ML estimates for possibly hypothetical materials (not simulated directly):

| formula | symmetry | functional | result |
|---|---|---|---|
| GaTaV(11-20) surface | P3m1 | ML-DFT-r2SCAN | work function 4.61 eV |
| Sr3Se4 | Pbam | ML-DFT-HSE06 | predicted band gap 2.02 eV |
| BaSc2Se4 | I-4 | ML-r2SCAN+rVV10 | bulk modulus 30.3 GPa |
| TlHgO(PO4) | C2/c | ML-DFT-r2SCAN | electronic permittivity by r2SCAN 4.18 |